Machine-learning estimates for possibly hypothetical materials (not simulated directly).

Calculations on a neutral C vacancy in V4SiC2 (Cmcm) (C-rich regime) with ML-DFT-r2SCAN yield a defect formation energy of 1.6 eV. Calculations on a neutral Sr vacancy in SrSb2O6 (Pnma) (Sr-rich regime) with ML-DFT-r2SCAN yield a defect formation energy of 12.0 eV. With ML-DFT-r2SCAN, we obtain for a neutral S vacancy in Cs5Er10Mn6Cu9S25 (Ibam) (S-rich regime) a defect formation energy of 3.8 eV. Calculations on a neutral Te vacancy in LaSbTe3 (P-1) (Te-rich regime) with ML-r²SCAN+rVV10 yield a defect formation energy of 1.4 eV. With ML-DFT-r2SCAN, we obtain for a neutral N vacancy in magnesium nitride Mg3N2 (R-3c) (N-rich regime) a defect formation energy of 3.5 eV. Calculations on a neutral Sr vacancy in strontium vanadium oxide Sr2V3O8 (C2/m) (Sr-rich regime) with ML-r²SCAN+U yield a defect formation energy of 6.3 eV. Calculations on a neutral N vacancy in MgCrGeN3 (Imm2) (N-rich regime) with ML-DFT-r2SCAN yield a defect formation energy of 2.1 eV. Calculations on a neutral Co vacancy in BaNd2CoS5 (I4/mcm) (Co-rich) with ML-r²SCAN+rVV10 yield a defect formation energy of 2.2 eV. With ML-DFT-r2SCAN, we obtain for a neutral Sn vacancy in strontium zirconium tin oxide Sr2ZrSnO6 (Fm-3m) (Sn-rich regime) a defect formation energy of 11.0 eV. Calculations on a neutral S vacancy in CuPS (Pbcn) (S-rich) with ML-DFT-r2SCAN yield a defect formation energy of 2.1 eV. With ML-r²SCAN+rVV10, we obtain for a neutral S vacancy in MoSeS (P-3m1) (S-rich regime) a defect formation energy of 3.3 eV. With ML-DFT-r2SCAN, we obtain for a neutral Ni vacancy in barium nickel antimonide BaNi2Sb2 (P2_1/m) (Ni-rich regime) a defect formation energy of 0.3 eV. With ML-DFT-r2SCAN, we obtain for a neutral O vacancy in NaBa2IO6 (Fm-3m) (O-rich regime) a defect formation energy of 2.5 eV. Calculations on a neutral Ti vacancy in Ti(CN2)2 (Pn-3m) (Ti-rich regime) with ML-DFT-r2SCAN yield a defect formation energy of 9.3 eV. Calculations on a neutral Zn vacancy in intermetallic Ca2CuZn (R3m) (Zn-rich regime) with ML-DFT-r2SCAN yield a defect formation energy of 0.8 eV. Calculations on a neutral Ni vacancy in TiNi4Ga3 (P4/mmm) (Ni-rich) with ML-DFT-r2SCAN yield a defect formation energy of 0.4 eV. With ML-DFT-r2SCAN, we obtain for a neutral vanadium vacancy in lanthanum vanadium silicide La3V2Si2 (Immm) (V-rich regime) a defect formation energy of 1.2 eV. Calculations on a neutral Na vacancy in sodium rhodium sulfide NaRhS2 (I4/m) (Na-rich regime) with ML-DFT-r2SCAN yield a defect formation energy of 2.4 eV. With ML-DFT-r2SCAN, we obtain for a neutral C vacancy in molybdenum rhenium carbide Mo5Re2C7 (Amm2) (C-rich regime) a defect formation energy of 1.8 eV. Calculations on a neutral Se vacancy in Zr4AsSe5 (C2/m) (Se-rich regime) with ML-DFT-r2SCAN yield a defect formation energy of 3.3 eV. Calculations on a neutral Se vacancy in zinc aluminum selenide Zn3Al2Se6 (R3) (Se-rich regime) with ML-r²SCAN+rVV10 yield a defect formation energy of 3.1 eV. With ML-r²SCAN+U, we obtain for a neutral O vacancy in Sr3CoAs2O9 (P-3m1) (O-rich regime) a defect formation energy of 2.7 eV. Calculations on a neutral O vacancy in rhodium tantalum oxide RhTaO4 (P-1) (O-rich regime) with ML-DFT-r2SCAN yield a defect formation energy of 3.8 eV. Calculations on a neutral Sr vacancy in strontium aluminum silicide Sr4Al4Si11 (R3m) (Sr-rich regime) with ML-r²SCAN+U yield a defect formation energy of 3.0 eV.